# ML estimates for real and hypothetical materials

## C10H8Br2CdN2 [P-6, No. 174], N antisite on the Br site
ML-r2SCAN with HSE06 band edges results
remark: further charges may be stable
transition level above valence band (0/-1): 2.23 eV